Compound & Space group & Case & Theory & Remark & Result \\
\hline
Mg5Al6Zn6Ni3Pt8 & P-62m & - & ML-r²SCAN & - & predicted band gap E$_g$ 0.00 eV \\
amorphous zinc zirconium oxide (Zn$_{0.92}$Zr$_{0.08}$O$_{1.08}$) & - & - & ML-r2SCAN with HSE06's shift & a learned potential made the glass; this method failed a lab check & predicted optical gap E$_{opt}$ from Tauc extrapolation 2.45 eV \\
Hf(OH)4 & Fdd2 & - & ML-r2SCAN+U+rVV10 & - & bulk modulus B 83 GPa \\
LiSc$_2$O$_3$ & C2/m, No. 12 & - & ML-r²SCAN & - & modulus of rigidity 102 GPa \\
PtCu$_3$Zn & P4/mmm, No. 123 & - & ML-r²SCAN & - & plasma energy 6.81 eV \\
a-Ga-Te-Ge (31 at.% Te and 11 at.% Ge, balance Ga) & - & - & ML-r2SCAN with HSE06's shift & a learned potential made the glass; this method failed a lab check & predicted optical gap E$_{opt}$ from Tauc extrapolation 0.69 eV \\
GaZr on amorphous SiO2 & - & - & ML-r²SCAN & a learned potential made the glass & unrelaxed interfacial separation energy per unit area 1.08 J m-2 \\
quadruple perovskite CaCu$_3$Ru$_4$O$_{12}$ & - & (100) face & ML-RPBE & - & E$_{ads}$(C) from RPBE 3.00 eV \\